# Neural-network predictions for known or invented materials

[ML-r²SCAN] (121) NbRuSr2O6 surface (I4/m): surface energy = 1.43 J/m2
[ML-r²SCAN] NaLiCa2O3 (P212121): bulk modulus = 84 GPa
[ML-r²SCAN] IrSn on ZnS(001): interface energy = 1.05 J/m²
[ML-HSE06] LaTa3O9 (Pnma), Fe on La's site (remark: further charges may be stable): transition level above valence band (+1/0) = 0.24 eV
[ML-r²SCAN+U] Mn3F10 (P-1): mean electron mass = 3.3 m_e
[ML-r²SCAN+rVV10] CuAu(101) on BaSO4(001) (baryte structure) (remark: this method failed a lab check): work of separation = 0.45 J/m²
[ML-r²SCAN] (001) GaSc5ThSe5 surface (P-42_1m): surface energy = 0.58 J/m2
[ML-r²SCAN+rVV10] two-layer CrSBr (remark: this method failed a lab check): work of separation = 0.239 J/m²
[ML-HSE06] CdZnTe2 (Cm), Sb on Te's site (remark: further charges may be stable): transition level above valence band (0/-1) = 0.29 eV
[ML-r²SCAN] Ga2In6Nb3Ca9Sr2 (P3m1): plasma frequency = 1.57 eV
[ML-HSE06] Zr27PTe26 (P-6m2): estimated band gap = 0.00 eV
[ML-r²SCAN] Cs3PO3F2 (Fmm2), (001) surface: ionization energy = 4.16 eV